Surrogate-model predictions

crystal; theory; remark; work of separation [J/m²]
P63/mmc Ti2InN(0001) on R-3m La2GeI2(0001); ML-estimated r2SCAN+rVV10; this method failed a lab check: work of separation; 0.62
ZnS(0001)A [P6_3mc] deposited on Si(111) [Fd-3m]; ML-estimated r2SCAN+rVV10; -; 1.58
Fm-3m PtSn2(111) on Pnma CaTiO3(010); ML-estimated r2SCAN+rVV10; this method failed a lab check: work of separation; 0.77
LiTl(111) [Pm-3m] deposited on PdP2O6(010) [Pmna]; ML-estimated r2SCAN+rVV10; this method failed a lab check: work of separation; 1.41
Cu(110) [Fm-3m] deposited on HoTl(100) [Pm-3m]; ML-estimated r2SCAN+rVV10; -; 3.27
MgAs4(101) [P4_12_12] deposited on Si3Ge(110) [P-4m2] [diamond structure (100)]; ML-estimated r2SCAN+rVV10; -; 1.36
MoSi2(110) [I4/mmm] deposited on Ir(100) [Fm-3m]; ML-estimated r2SCAN+rVV10; -; 5.45
CuAu(101) [P4/mmm] deposited on CrB(010) [Cmcm]; ML-estimated r2SCAN+rVV10; -; 3.31
RbLaSe2(10-14) [R-3m] deposited on Rb2HgO2(001) [I4/mmm]; ML-estimated r2SCAN+rVV10; -; 0.2
P6/mmm YCu5(0001) on P63/mmc Hf3Al3C5(0001); ML-estimated r2SCAN+rVV10; -; 2.99
ZrPtGe(100) [Pnma] deposited on Ti5Se4(110) [I4/m]; ML-estimated r2SCAN+rVV10; -; 2.01
VB2(10-11) [P6/mmm] deposited on Sm2O2Se(01-11) [P-3m1]; ML-estimated r2SCAN+rVV10; this method failed a lab check: work of separation; 1.2
P42/mnm RuO2(101) on P63/mmc ZrNi3(10-10); ML-estimated r2SCAN+rVV10; -; 3.84
Ho(0001) [P6_3/mmc] deposited on CuAlS2(101) [I-42d]; ML-estimated r2SCAN+rVV10; this method failed a lab check: work of separation; 2.3
Ta2Se(001) [P4/nmm] deposited on AgAlSe2(103) [I-42d]; ML-estimated r2SCAN+rVV10; this method failed a lab check: work of separation; 0.32
P63/mmc LaSeF(10-10) on Pca21 PtGeSe(100); ML-estimated r2SCAN+rVV10; -; 0.55
Fm-3m Th(100) on P-3m1 PtS2(0001); ML-estimated r2SCAN+rVV10; this method failed a lab check: work of separation; 2.48
R-3m HgIn(11-20) on I4/mmm In(110); ML-estimated r2SCAN+rVV10; -; 1.02
Ca4As2O(101) [I4/mmm] deposited on OsAl2(110) [I4/mmm]; ML-estimated r2SCAN+rVV10; -; 1.64
CdF2(110) [Fm-3m] deposited on ZnF2(100) [P4_2/mnm]; ML-estimated r2SCAN+rVV10; -; 0.74
Zr3AlN(010) [Cmcm] deposited on Ti3Al(20-21) [P6_3/mmc]; ML-estimated r2SCAN+rVV10; -; 3.74
Ir3Ge7(100) [Im-3m] deposited on NbSe2(0001) [P6_3/mmc]; ML-estimated r2SCAN+rVV10; -; 0.99
Cu(111) [Fm-3m] deposited on HfH2(112) [I4/mmm]; ML-estimated r2SCAN+rVV10; -; 2.61
Cs2O(10-14) [R-3m] deposited on ZnSb(010) [Pbca]; ML-estimated r2SCAN+rVV10; -; 0.43